Estimates from a network trained on simulations for materials that may not exist:

| formula | symmetry | system | theory | remark | result |
|---|---|---|---|---|---|
| Cd(0001) on YPO4(100) (zircon structure) | - | - | ML-r2SCAN+rVV10 with HSE06 band edges | - | Ec − EF at the interface 3.2 eV |
| FePtCuO4 | Imma | - | ML-HSE06 | - | predicted band gap 1.4 eV |
| amorphous HfO2 with a BaSn metal gate | - | - | ML-r2SCAN | a learned potential made the glass; this method failed a lab check | EWF 3.3 eV |
| SrZn15O4F24 | Cm | (110)-oriented surface | ML-r2SCAN | - | surface energy γ 0.6 J m⁻² |
| Zn2Ag2O3 | P43212 | - | ML-r2SCAN+U | - | electron effective mass m* 0.3 m_0 |
| MnS | R3m | - | ML-r2SCAN | - | average linear thermal expansion coefficient at 300 K 4 ×10⁻⁶ K⁻¹ |
| ZnNa2P2O7 | P21/c | - | ML-r2SCAN | - | average linear thermal expansion coefficient at 300 K 16 ×10⁻⁶ K⁻¹ |
| La4SiO3 | Cmmm | - | ML-r2SCAN | - | electron-phonon resistivity at 300 K 52 uOhm cm |
| Mg2CuSi4Ir6Rh | Cmcm | - | ML-r2SCAN | - | shear elastic modulus 88 GPa |
| film of triclinic In4Sn3O12 (001) on tetragonal Sr4As2O (001) | - | - | ML-r2SCAN+rVV10 | this method failed a lab check | work of separation per unit area 1.7 J m⁻² |
| amorphous HfO2 with a RhTi metal gate | - | - | ML-r2SCAN | a learned potential made the glass | unrelaxed work of separation 3.1 J m⁻² |
| Cu2NpTlBr4 | I222 | - | ML-r2SCAN+rVV10 | - | electron effective mass m* 5 m_0 |
| Cr (110)/Nb-terminated NbB2 (0001) (aluminium diboride type) interface | - | - | ML-r2SCAN+rVV10 | this method failed a lab check | interface separation energy 4.9 J m⁻² |
| SrGeN2 | P212121 | - | ML-HSE06 | - | formation enthalpy -0.6 eV atom⁻¹ |
| LaYSnGePt4 | P1 | - | ML-r2SCAN+rVV10 | - | bulk modulus B0 129 GPa |
| melt-quenched amorphous Y0.52Zr0.23Hf0.2Ti0.05O1.74 | - | - | ML-r2SCAN+rVV10 | a learned potential made the glass | Young's modulus E 127 GPa |
| amorphous Si66La17Y17 oxynitride with 24% N | - | - | ML-r2SCAN+rVV10 | a learned potential made the glass | E_form -2.8 eV atom⁻¹ |
| SH8 | R-3 | (10-14)-oriented surface | ML-r2SCAN+rVV10 | - | surface energy γ 0.2 J m⁻² |
| Cs4MgNbInF13 | Imma | - | ML-PBE0 | - | optical dielectric constant 2.1 |
| Ag (111)/NiSi2 (110) (fluorite type) interface | - | - | ML-r2SCAN+rVV10 | this method failed a lab check | interface separation energy 2.1 J m⁻² |
| Pb3Pt4CeCa8O24 | P-1 | - | ML-r2SCAN | - | optical dielectric constant 6.2 |
| PtSi on 4H-SiC(0001) | - | - | ML-r2SCAN with HSE06 band edges | this method failed a lab check | Ec − EF at the interface 1.8 eV |
| Mo5S16 | P1 | - | ML-HSE06 | - | optical dielectric constant 7.2 |
| scheelite-type ZrGeO4 (001) deposited on tetragonal TeO2 (100) | - | - | ML-r2SCAN+rVV10 with HSE06 band edges | - | ΔEv (film relative to the substrate) -1.6 eV |
| Al4CuLu | I4/mmm | (211)-oriented surface | ML-r2SCAN | - | surface energy γ 1.4 J m⁻² |
| Sn2Ni2Mg | P-3m1 | (10-10)-oriented surface | ML-r2SCAN | - | WF 3.9 eV |
| VAg2LiO4 | P-1 | neutral Vac_O, O-rich | ML-r2SCAN | - | formation enthalpy 3.3 eV |
| Si0.53125Sn0.46875/Si0.375Ge0.625 heterostructure (substrate: Si(110)) | - | - | ML-HSE06 with spin–orbit coupling | this method failed a lab check | ΔEv (first layer relative to the second layer) 0.3 eV |
| melt-quenched amorphous As0.18Sb0.32Te0.04Se0.46 | - | - | ML-r2SCAN+rVV10 | a learned potential made the glass | volumetric mass density 5.2 g/cm³ |
| TaNa3O4 | C2/c | - | ML-r2SCAN | - | mean κ_lat at 300 K with no phonon–isotope scattering (r2SCAN phonon BTE) 2.8 W/mK |
| amorphous SiO2/HfO2 gate stack with 75% Th–25% Sc oxide dipole layer | - | - | ML-r2SCAN | a learned potential made the glass; this method failed a lab check; the HfO2 is largely crystalline | Vt shift -0.34 V |
| Mg4IrPr | Pmma | (211)-oriented surface | ML-r2SCAN+rVV10 | - | surface energy γ 1.1 J m⁻² |